Within ML-r2SCAN+rVV10 with HSE06 band edges, rhombohedral Sb₂Te₃ (0001)/monoclinic InNbO₄ (110) is found to have a barrier height for holes going from Sb₂Te₃ to InNbO₄ of 2.93 eV. A neutral Rh vacancy defect in cubic Ni-Rh-Zn-Sn compound NiRhZnSn in F4̄3m (Rh-rich) was studied in ML-DFT-r2SCAN, where its E_form equals 0.41 eV. Within ML-r2SCAN+rVV10 with HSE06 band edges, Pb (001) on CaF₂ (111) is found to have a Schottky barrier to the conduction band of 3.69 eV. Within ML-DFT-r2SCAN, tetragonal barium palladium gallium germanide (BaPd₂GaGe) in I4mm is found to have a predicted bandgap energy of 0.00 eV. Within ML-DFT-r2SCAN, a (001)-oriented orthorhombic Mo₅O₂S₈ surface in Cmcm is found to have an ionisation energy of 6.03 eV. Within ML-DFT-r2SCAN, a (001) slab of tetragonal niobium titanium boride (Nb₃TiB₄) in P4/mmm is found to have a WF of 3.77 eV. the junction between LaLuO₃ and Na₀.₅K₀.₅TaO₃ (substrate: KTaO₃(001)) was studied in an ML model of a dielectric-dependent hybrid + spin-orbit coupling (remark: this method failed a lab check), where its barrier height for holes going from LaLuO₃ to K₀.₅Na₀.₅TaO₃ equals 0.46 eV. monoclinic dysprosium magnesium hafnium oxide (Dy₂MgHfO₆) in P2₁/c was studied in ML-DFT-r2SCAN (remark: 4f levels left out), where its predicted bandgap energy equals 5.51 eV. Within ML-DFT-r2SCAN, Be2Ga3BO8 in R3 is found to have a compression modulus of 170 GPa. CuNpF6 in C2 was studied in ML-r2SCAN+rVV10, where its hole effective mass mp* equals 11.5 m₀. Within ML-r2SCAN+rVV10, amorphous Pb60Al40 oxide (remark: a learned potential made the glass) is found to have a density of 6.72 g/cm^3. monoclinic copper scandium tantalum oxide (CuScTaO₆) in Pc was studied in ML-r2SCAN+U, where its predicted bandgap energy equals 0.48 eV. monoclinic La(CN₂)Cl in P2₁/m was studied in ML-r2SCANh, where its static k value equals 13.2. Li on Zn's site in Zn3WN4 in Pmn21 was studied in ML-DFT-HSE06 (remark: further charges may be stable), where its ε(0/−) − Ev equals 0.18 eV. Within ML-r2SCAN+rVV10, monoclinic ScAl₃N₄ (010) [wurtzite (11-20)] grown on orthorhombic V₃B₄ (001) (remark: this method failed a lab check) is found to have a work of separation W_sep of 3.34 J m⁻². Within ML-r2SCAN+rVV10, CsBaH3 in Pm-3m is found to have a predicted bandgap energy of 2.51 eV.